Estimates, from a fitted model

# ML-estimated band gap E_g [electron volts]; ML-estimated melting point [kelvin]; ML-estimated volume per atom [Å^3]
Ba10SSb6Se18, 1.59, 1200, 32
K2NaDyCl6, 6.43, 970, 29
CsGeCuS3, 2.24, 950, 26
Li5In2Te6 (Cmc21), 1.94, 930, 29
KSbO2, 2.88, 940, 19.1
LaRhS3, 0.90, 1600, 19.6
CsPb2Br3.45Cl1.55, 3.83, 720, 33
ZnSe0.25S0.75, 3.24, 1800, 20
Mg3S4Tl2, 2.76, 1300, 23
Be0.99Mg0.01ZnTe2, 2.68, 1400, 25
Rb2Pb2Hg3S8, 2.01, 830, 28
Tl3Ga3Sn7Se20, 1.69, 890, 29
Li0.6Zn0.5Ge1.5Ga0.4N3, 3.39, 1700, 11.4
ZnSb4 (P41212), 0.41, 690, 29
Ca3.09Dy0.91Bi3, 0.29, 1600, 31
Ag0.1Cu5.9PS5Br, 2.16, 1100, 17.7
MgTe0.98O0.02, 3.38, 1400, 32
NaZn2GaBr2O3, 4.92, 1100, 20
Ni2ZnSnSe4, 0.69, 1000, 21
Ta5Cs2N9, 1.65, 1900, 15.8
CsInO2, 3.49, 1600, 19.8
Sc0.56Pb0.021In0.009Ga0.41N, 2.60, 2000, 11.5
ZrMnN2, 1.49, 2300, 11.4
SrAg2Ge3O8, 2.93, 1300, 14.5